Estimates for ideal, clean interfaces

When the orthorhombic Zr₂Se (100)/monoclinic Cu₂SiS₃ (010) interface is calculated with estimated r2SCAN+rVV10 (remark: this method failed a lab check: work of separation), the work per unit area to separate the interface into two free surfaces is 1.74 J/m^2.